film of cubic BAs(111)B on tetragonal InGaSb₂(100) [zincblende (110)] / ML-r2SCAN+rVV10 with HSE06 band edges / valence band offset (BAs relative to InGaSb₂) -0.08 eV
t-ZrO₂(101) with a hexagonal MoP(10-10) overlayer / ML-r2SCAN+rVV10 (remark: this method failed a lab check) / separation work 0.93 J/m^2
cubic LuS(100) contact on TiO₂(112) [I4₁/amd] / ML-r2SCAN+rVV10 with HSE06 band edges (remark: this method failed a lab check) / n-type Schottky barrier height 0.14 eV
a-Se₅₁Ge₂₄In₁₈As₇ / ML-r2SCAN+rVV10 (remark: a learned potential made the glass) / modulus of elasticity 31.3 GPa
LaPt₂/AlGaN₂(000-1) stack / ML-r2SCAN with HSE06 band edges (remark: this method failed a lab check) / n-type Schottky barrier height 2.76 eV
cubic CaO(100) with a chalcopyrite CaGeN₂(001) overlayer / ML-r2SCAN+rVV10 (remark: this method failed a lab check) / separation work 1.23 J/m^2
Sn₄IrNi (P4/mmm) / ML-r²SCAN / estimated electronic band gap 0.00 eV
Pmn21 Cu3PSe4(010) on F-43m BeSe(110) / ML-r2SCAN+rVV10 with HSE06 band edges / valence band offset (Cu₃PSe₄ relative to BeSe) 0.91 eV
SrLi₄Br₆ (Cmcm) / ML-r²SCAN / bulk elastic modulus 24.8 GPa
PtBa₂NaO₆ (Fm-3m), neutral oxygen vacancy, μ_O at the O-rich limit / ML-r²SCAN / energy of formation 0.96 eV
Np₂CrNaO₇ (P2/c), at T = 300 K / ML-r2SCAN+U / lattice thermal conductivity κ_pure of isotopically pure material 3.7 W/m-K
monolayer PbI2 on Os(0001) / ML-r2SCAN+rVV10 with HSE06 band edges (remark: this method failed a lab check) / n-type Schottky barrier height 0.24 eV
Mo₂K₂O₇ (P-1), barium on the potassium site / ML-HSE (remark: further charges may be stable) / (+/0) level relative to the valence band maximum 3.96 eV
a-SiO₂–Al₂O₃–ZrO₂ (69.6 mol% SiO₂, 24.2 mol% Al₂O₃, 6.2 mol% ZrO₂) / ML-r2SCAN+rVV10 (remark: a learned potential made the glass) / energy of formation -3.06 eV per atom
Pd(111) on a SiC(10−10) (4H type) substrate / ML-r2SCAN+rVV10 (remark: this method failed a lab check) / ideal work of separation (W_sep) 3.59 J/m^2
La₂WO₇ (P-1) / ML-r2SCAN+rVV10 / shear elastic modulus 40.6 GPa